ML estimates for real and hypothetical materials.

amorphous Ge7Ga6Te87 / ML-DFT-HSE06 (remark: a learned potential made the glass) / estimated electronic band gap ignoring tail states 1.18 eV
junction between GaAsSb (50% Sb) and In$_{0.875}$Al$_{0.125}$As$_{0.0625}$P$_{0.9375}$, strained to InP (001) / ML-HSE06 with spin–orbit coupling (remark: this method failed a lab check) / barrier height for holes going from GaAs$_{0.5}$Sb$_{0.5}$ to In$_{0.875}$Al$_{0.125}$As$_{0.0625}$P$_{0.9375}$ 0.82 eV
CsLa2CuSe4 in Cmcm / ML-DFT-r2SCAN / direction-averaged phonon thermal conductivity of the isotopically pure crystal at 300 K from the Boltzmann transport equation with r2SCAN 1.65 W/m-K
Y2Ti in I4/mcm / ML-DFT-r2SCAN / formation energy 0.18 eV atom⁻¹
tetragonal InGaSb$_{2}$ in P$\bar{4}$m2, Ga vacancy hopping, ion charge: 3, path: the easiest / ML-HSE06 on a learned potential's paths / migration energy ΔE$_{m}$ 1.68 eV
hexagonal Sm$_{9}$Nb$_{3}$S$_{7}$O$_{14}$ in P6$_{3}$/m, (10$\bar{1}$0) slab / ML-DFT-r2SCAN (remark: 4f levels left out) / valence band maximum below the vacuum level 5.37 eV
rhombohedral Cs$_{3}$Cu$_{3}$P$_{2}$ in R$\bar{3}$m / ML-DFT-r2SCAN / direction-averaged phonon thermal conductivity of the isotopically pure crystal at 300 K from the Boltzmann transport equation with r2SCAN 0.58 W/m-K
monoclinic Ba$_{2}$BeZn$_{4}$Te$_{5}$S$_{18}$ in C2 / ML-r2SCAN+rVV10 / rigidity modulus 14.9 GPa
orthorhombic CaScSiO$_{4}$F in P2$_{1}$2$_{1}$2$_{1}$, (010) slab / ML-DFT-r2SCAN / γ$_{surf}$ 1.08 J/m²
rhombohedral Ag$_{3}$Au$_{3}$Nb$_{2}$Te$_{8}$ in R3m, (01$\bar{1}$5) slab / ML-r2SCAN+rVV10 / γ$_{surf}$ 0.54 J/m²
crystalline Ni$_{3}$Al in contact with HfO$_{2}$, interfacial oxygen 2 nm⁻² / ML-DFT-r2SCAN (remark: a learned potential made the glass; this method failed a lab check) / effective work function 4.62 eV
interface between RuAl(110) and Y$_{2}$O$_{3}$(110) / ML-r2SCAN+rVV10 (remark: this method failed a lab check) / work of separation W$_{sep}$ 1.39 J/m²
amorphous Al82Ga12Ta6 oxide / ML-DFT-r2SCAN (remark: a learned potential made the glass) / DC dielectric constant 9.5
rhombohedral Sr$_{6}$Sn$_{18}$As$_{2}$Pd$_{19}$ in R3 / ML-DFT-r2SCAN / plasma frequency 2.75 eV
cubic La$_{3}$Au in Pm$\bar{3}$n / ML-LAK / formation energy -0.41 eV atom⁻¹
orthorhombic K$_{3}$IO$_{5}$ in Cmcm, Cl incorporated on the O sublattice / ML-DFT-HSE06 (remark: further charges may be stable) / (0/−) level relative to the valence band maximum 2.47 eV
amorphous Si71Fe29 oxynitride with 49% N / ML-r2SCAN+rVV10 (remark: a learned potential made the glass) / mass density ρ$_{m}$ 3.30 g/cm^3
cubic Cs$_{2}$TlCaBr$_{6}$ in Fm$\bar{3}$m / ML-r2SCAN+rVV10, from the Fermi surface / direction-averaged plasma frequency 1.41 eV
orthorhombic Ba$_{3}$Ir$_{2}$Ga$_{3}$ in Cmcm / ML-DFT-r2SCAN / estimated E$_{gap}$ 0.00 eV
monoclinic V$_{7}$Cr$_{7}$ReB$_{24}$ in Pm / ML-DFT-r2SCAN / rigidity modulus 233 GPa
largely disordered Be$_{3}$Pd in contact with Al$_{2}$O$_{3}$, interfacial oxygen 4.5 nm⁻² / ML-DFT-r2SCAN (remark: a learned potential made the glass; this method failed a lab check) / effective work function 3.93 eV
tetragonal TlInTe$_{2}$(100) with a trigonal Ta$_{2}$N(10$\bar{1}$0) overlayer, fit 3 / ML-r2SCAN+rVV10 with HSE06 band edges (remark: this method failed a lab check) / electron injection barrier 0.13 eV
orthorhombic Bi$_{2}$S$_{3}$(100) with a cubic MgAu(110) overlayer / ML-r2SCAN+rVV10 with HSE06 band edges (remark: this method failed a lab check) / electron injection barrier -0.24 eV
tetragonal IrRhIn$_{4}$ in P4/mmm / ML-DFT-r2SCAN / bulk modulus B 118 GPa
Ba2LaBO5 in Cmc21 / ML-DFT-r2SCAN / optical dielectric constant 3.63
rhombohedral NaYS$_{2}$(0001) with a cubic ScS(100) overlayer / ML-r2SCAN+rVV10 with HSE06 band edges (remark: this method failed a lab check) / electron injection barrier 1.04 eV
monoclinic BiSbSe$_{3}$ in P2/m / ML-r2SCAN+rVV10 / formation energy -0.34 eV atom⁻¹
TiB2 on AlP(001) / ML-DFT-r2SCAN / energy per unit interface area 2.13 J/m²
amorphous Ti67La17Si16 oxide / ML-DFT-r2SCAN (remark: a learned potential made the glass) / formation energy E$_{f}$ -3.04 eV atom⁻¹
tetragonal NiBe$_{2}$BS$_{4}$ in I$\bar{4}$2m / ML-r2SCAN+rVV10 / rigidity modulus 58 GPa
Fm-3m Al(100) on R-3c AlF3(10-14) / ML-r2SCAN+rVV10 (remark: this method failed a lab check) / work of separation W$_{sep}$ 0.45 J/m²
tetragonal AgLaOS(001) with a rhombohedral Y$_{2}$C(10$\bar{1}$4) overlayer / ML-r2SCAN+rVV10 (remark: this method failed a lab check) / work of separation W$_{sep}$ 2.23 J/m²